Machine-learning estimates, not calculations

ML-HSE06 gives a nearest-neighbor pair of fluorine on the selenium site and calcium on the tungsten site in bulk 2H-WSe2 a binding energy (positive if they attract) (Fermi level at the conduction band's bottom) of 1.79 eV. ML-predicted HSE06 gives a complex of a nitrogen atom occupying an oxygen site and zirconium in place of one titanium atom in anatase TiO2 a binding energy (positive if they attract) (N_O(-1) + Zr_Ti(0) → N_O–Zr_Ti(-1)) of -0.21 eV.